Summary
In2MnNd2O9Zn
ML-estimated static dielectric constant: 21.2